formula, space group, system, functional, remark, result
β-Al₁.₂₅In₀.₂₅Ga₀.₅O₃/β-Al₀.₇₅In₀.₅Ga₀.₇₅O₃ heterojunction grown on β-AlIn₀.₂₅Ga₀.₇₅O₃(2̄01), -, -, an ML model of a dielectric-dependent hybrid+SOC, this method failed a lab check, valence band offset (β-Al₁.₂₅In₀.₂₅Ga₀.₅O₃ relative to β-Al₀.₇₅In₀.₅Ga₀.₇₅O₃) -0.45 eV
CaAcNpBr3N, P21, -, ML-r2SCAN, -, hole effective mass mp* 6.7 m0
amorphous SiO2/HfO2 with an oxide layer of 50% Al and 50% Ge, -, -, ML-r2SCAN, a learned potential made the glass; this method failed a lab check; the HfO2 is largely crystalline, Vth change 0.121 V
CrHf₃Se₆, R3̄, -, ML-LDA, -, estimated energy gap 0.00 eV
SrMn₂O₆, P3̄1m, -, ML-HSE06, -, estimated energy gap 0.00 eV
Cs₂AgAu, Fm3̄m, -, ML-r2SCAN, -, shear modulus of elasticity 6.5 GPa
Ga, Fm3̄m, Cu as a dilute alloying solute, ML-r2SCAN, -, heat of solution with respect to the pure elemental solute 0.13 eV
Ba6AlSb2, P-62m, -, ML-r²SCAN+rVV10, -, estimated energy gap 0.00 eV
ZnGaAl₅, P4/mmm, "Zn/Ga site exchange, charge: 0", ML-r2SCAN, -, energy cost of swapping two nearby atoms -0.06 eV
CsLuO₂, I4̄2d, -, ML-DD-RSH-CAM, -, estimated energy gap 6.37 eV
glassy 33.3Ga₂O₃·66.7TiO₂, -, -, ML-r²SCAN+rVV10, a learned potential made the glass, density ρ 4.48 g/cm³
barium magnesium fluoride (010) [Cmc2₁] on MgSe₂(100) [Pa3̄], -, -, ML-r²SCAN+rVV10 with HSE06 band edges, -, valence band offset (BaMgF₄ relative to MgSe₂) -5.13 eV
Fd-3m ZnAl2O4(110) on I-42m Cu2ZnGeS4(001), -, -, ML-r²SCAN+rVV10, this method failed a lab check, interface separation energy 0.74 J/m²
glassy 38.9Ta₂O₅·31.9PbO·29.2TeO₂, -, -, ML-r²SCAN with HSE06's shift, a learned potential made the glass; this method failed a lab check, estimated Tauc gap 4.08 eV
2L-NbAgP₂Se₆, -, -, ML-r²SCAN+rVV10, this method failed a lab check, separation work 0.274 J/m²
SnNbTe₄, I4mm, -, ML-HSE06, -, estimated energy gap 0.00 eV
CuP₂Se, Pbca, -, ML-HSE06, -, estimated energy gap 1.42 eV
glassy 50.8La₂O₃·30.5ZnO·12.7P₂O₅·5.9Y₂O₃, -, -, ML-r2SCAN, a learned potential made the glass, static relative permittivity 20.2
Rb₂Y₄Cu₄S₉, C2/m, "Rb-site vacancy (VRb), Δμ at the growth limit of lowest defect ΔHf", ML-r²SCAN with HSE06 band edges, further charges may be stable, formation energy for EF in the middle of the band gap -0.08 eV
Pd8Ge2Sn, C2/m, (111) surface, ML-RPBE, -, RPBE adsorption energy of H -0.21 eV
BaYAl₂, Amm2, -, ML-r2SCAN, -, Drude plasma frequency 2.35 eV
Cu₃Au(111) contact to 1L antimonene, -, -, ML-r²SCAN+rVV10, -, unrelaxed work of adhesion 1.13 J/m²
glassy Ge₂₆Te₂₁Se₅₃, -, -, ML-r²SCAN with HSE06's shift, a learned potential made the glass; this method failed a lab check, estimated Tauc gap 1.25 eV
AcSiBO5, P3121, (10-12) surface, ML-r2SCAN, -, ionization potential 6.46 eV
amorphous Ta47Si29Y24 oxynitride with 22% N, -, -, ML-r2SCAN, a learned potential made the glass, estimated band gap including tail states 2.96 eV
glassy Ga₃₀Ge₁₄Te₅₆, -, -, an ML model of a learned potential, -, density ρ 5.12 g/cm³
film of TmMg(100) [Pm3̄m] on titanium dioxide (112) [I4₁/amd], -, -, ML-r²SCAN+rVV10 with HSE06 band edges, this method failed a lab check; 4f levels left out, Ec − EF at the interface 0.11 eV
Ta₂NiIr₉, P4/mmm, -, ML-r2SCAN, -, estimated energy gap 0.00 eV
CaMg₂As₂(0001) [P3̄m1] covered by beryllium fluoride (101̄0) [P3₁21], -, -, ML-r²SCAN+rVV10, this method failed a lab check, interface separation energy 1.10 J/m²
glassy In₁₁Sb₂₁Se₅₉S₉, -, -, ML-r²SCAN+rVV10, a learned potential made the glass, density ρ 5.02 g/cm³
K₃Pd₃ScO₈, Cmcm, -, ML-r2SCAN, -, enthalpy of formation -1.46 eV/atom
Rb4TlBr6, P4/mnc, -, ML-r²SCAN+rVV10, -, estimated energy gap 0.06 eV